ML-r²SCAN predicts that strontium hexafluorogermanate (SrGeF₆) (#148) has a Pugh's ratio B/G of 1.200.

ML-r²SCAN predicts that Ga₂RuHf₂ (#127) has a Pugh's ratio B/G of 1.81.

ML-r²SCAN predicts that AlAuZn₂Sc₄ (#25) has a Pugh's ratio B/G of 1.93.

ML-r²SCAN+rVV10 predicts that Bi₄FeRhGa₂ (#38) has a Pugh's ratio B/G of 2.80.

ML-r²SCAN gives Au₃CoFe₂ (#65) a Pugh's ratio B/G of 3.51.

ML-r²SCAN predicts that MnCu5Ni5Pd2 (P2/m) has a Pugh's ratio B/G of 2.61.

ML-r²SCAN predicts that FeCu₃Y₂ (#166) has a Pugh's ratio B/G of 2.73.

ML-r²SCAN+rVV10 gives NbSr₄ (#38) a Pugh's ratio B/G of 1.92.

ML-r²SCAN+U predicts that SnBiLaO₆ (#166) has a Pugh's ratio B/G of 2.37.

ML-r²SCAN gives Hf8Ta8CoAg7 (R3m) a Pugh's ratio B/G of 2.61.

ML-r²SCAN+rVV10 predicts that GaRhTe₄ (#12) has a Pugh's ratio B/G of 2.26.

ML-r²SCAN+U predicts that RuCoBa₃O₆ (#15) has a Pugh's ratio B/G of 2.30.

ML-r²SCAN predicts that Al₆Zn₄O₁₂Te (#217) has a Pugh's ratio B/G of 2.57.

ML-r²SCAN gives Ba6In4Sn8Ru3 (Amm2) a Pugh's ratio B/G of 1.97.

ML-r²SCAN predicts that MnCuGeS₄ (#74) has a Pugh's ratio B/G of 2.36.

ML-r²SCAN+U gives Fe₃Cd₂V₁₁O₂₇ (#217) a Pugh's ratio B/G of 2.75.